Estimates from a network trained on simulations for materials that may not exist (not simulated directly)

When Cs2Cu2GeS4 [P2/c] is calculated with ML-HSE, the predicted bandgap is 2.9 eV.